Machine-learning estimates, not calculations

ML-estimated hybrid DFT (HSE06) run on hexagonal BN, complex formed by a copper dopant on a boron site and a copper dopant on a boron site finished: binding energy (positive if they attract) (between neutral defects) = 1.33 eV
estimated hybrid DFT (HSE06) run on beta-Ga₂O₃ (space group C2/m, no. 12), Fᵢ–Va_Ga pair finished: binding energy (positive if they attract) (Fermi level at the conduction band's bottom) = -0.46 eV
surrogate hybrid DFT (HSE06) run on GaN, Y_Ga–O_N pair finished: binding energy (positive if they attract) (O_N(+1) + Y_Ga(0) → O_N–Y_Ga(+1)) = 0.45 eV
surrogate hybrid DFT (HSE06) run on α-quartz O₂Si, Nᵢ–Al_Si pair finished: binding energy (positive if they attract) (Al_Si(-1) + N_i(-1) → Al_Si–N_i(-2)) = -1.11 eV
surrogate hybrid DFT (HSE06) run on A-La₂O₃, Y_La–C_O pair finished: binding energy (positive if they attract) (between neutral defects) = 0.38 eV
ML-predicted hybrid DFT (HSE06) run on Cu2O (space group Pn-3m), Na on Cu's site next to Ni on Cu's site finished: binding energy (positive if they attract) (Fermi level at mid-gap) = 0.14 eV
estimated hybrid DFT (HSE06) run on monoclinic HfO2 (space group P21/c), Na on Hf's site next to Ti on Hf's site finished: binding energy (positive if they attract) (between neutral defects) = 0.48 eV
ML-predicted hybrid DFT (HSE06) run on 3C-CSi, Li_Si–Bi_Si pair finished: binding energy (positive if they attract) (between neutral defects) = 2.33 eV
ML-estimated hybrid DFT (HSE06) run on α-Al₂O₃ (space group R3̄c, no. 167), Ta_Al–C_Al pair finished: binding energy (positive if they attract) (C_Al(-3) + Ta_Al(-2) → C_Al–Ta_Al(-5)) = 2.82 eV
ML-estimated hybrid DFT (HSE06) run on HfZrO4 (space group Pc), vacancy of Hf next to interstitial N, an ordered alloy finished: binding energy (positive if they attract) (v_Hf(-4) + N_i(+1) → v_Hf–N_i(-3)) = 2.51 eV
estimated hybrid DFT (HSE06) run on wurtzite ZnO (space group P63mc), In on Zn's site next to interstitial Zn finished: binding energy (positive if they attract) (Fermi level at the conduction band's bottom) = -0.5 eV
estimated hybrid DFT (HSE06) run on SeZn, Znᵢ–Re_Zn pair finished: binding energy (positive if they attract) (Re_Zn(+1) + Zn_i(+2) → Re_Zn–Zn_i(+3)) = -0.4 eV